Surrogate-model predictions

estimated HSE06 gives the O_C-Sb_Si associate in 4H-silicon carbide an E_bind (O_C× + Sb_Si• → (O_C-Sb_Si)•, > 0 is attractive) of 1.73 eV.
estimated HSE06 predicts that Mg on Hf's site next to interstitial Be in monoclinic HfO2 (P21/c) has an E_bind (Mg_Hf′′ + Beᵢ•• → (Mg_Hf-Beᵢ)×, > 0 is attractive) of 1.91 eV.
ML-predicted HSE06 predicts that the Fe_Ga-Sc_Ga associate in monoclinic gallium oxide has an E_bind (Fe_Ga• + Sc_Ga× → (Fe_Ga-Sc_Ga)•, > 0 is attractive) of 0.11 eV.
surrogate HSE06 gives the Be_Al-Ca_Al associate in α-alumina (R-3c, No. 167) an E_bind (Fermi level in the middle of the gap, > 0 is attractive) of -0.29 eV.